ThOBr2 (R3m) / ML-HSE06, on the structure from r²SCANh / electronic permittivity in HSE06 4.1